{"compound": "glassy Mg0.72La0.28O0.931N0.139", "method": "ML-HSE06", "remark": "a learned potential made the glass", "predicted gap with tail states [eV]": 3.40}
{"compound": "glassy Sr0.49Si0.37Ta0.14O1.229N0.234", "method": "ML-HSE06", "remark": "a learned potential made the glass", "predicted gap with tail states [eV]": 4.29}
{"compound": "glassy (Ta2O5)0.375(SiO2)0.438(Y2O3)0.188", "method": "ML-r2SCAN", "remark": "a learned potential made the glass", "predicted gap with tail states [eV]": 3.92}
{"compound": "glassy (SiO2)0.75(MgO)0.25", "method": "ML-HSE06", "remark": "a learned potential made the glass", "predicted gap with tail states [eV]": 5.59}
{"compound": "amorphous As56Y35Al9 oxide", "method": "ML-HSE06", "remark": "a learned potential made the glass", "predicted gap with tail states [eV]": 4.83}
{"compound": "glassy Pd21S79", "method": "ML-HSE06", "remark": "a learned potential made the glass", "predicted gap without tail states [eV]": 2.34}
{"compound": "glassy Mg0.51Si0.46Ti0.03O0.792N0.465", "method": "ML-r2SCAN", "remark": "a learned potential made the glass", "predicted gap with tail states [eV]": 2.86}
{"compound": "amorphous Si8As4Se74Te14", "method": "ML-r2SCAN+D3", "remark": "a learned potential made the glass", "predicted gap without tail states [eV]": 1.44}